Approximate values: calculated results with some random noise added.

Question: For orthorhombic Ta₅B₆(010) deposited on monoclinic LuNbO₄(010) (remark: this method failed a lab check: a barrier's change between two metals on one substrate), what is the electron barrier in approximate r2SCAN+rVV10 with HSE06 band edges? Answer: about 2.0 eV.
The entry for a magnesium atom occupying a hafnium lattice site adjacent to a tungsten atom occupying a hafnium lattice site in monoclinic hafnium zirconium oxide HfZrO₄ (No. 7, long-range-ordered alloy) records the approximate HSE06 metastable transition level below conduction band (-3/-4) as about 0.54 eV.
This section concerns the tetragonal BaAu₂O₄(110)/SiO₂(101) [I4̄2d] heterojunction, whose valence offset (film less substrate) in approximate r2SCAN+rVV10 with HSE06 band edges is 1.94 eV.
Approximate HSE06 with spin–orbit coupling puts the electron barrier from the first layer into the second for In₀.₁₈₇₅Al₀.₈₁₂₅As₀.₇₅Sb₀.₂₅/In₀.₃₇₅Ga₀.₆₂₅As₀.₈₇₅Sb₀.₁₂₅ on InP(001) at about -0.98 eV.
